{"compound": "potassium tantalate/Ba0.5Sr0.5Zr0.75Sn0.25O3 heterojunction grown on LaScO3(001)", "method": "an ML model of a dielectric-dependent hybrid+SOC", "remark": "this method failed a lab check", "electron barrier from the first layer into the second [eV]": 2.05}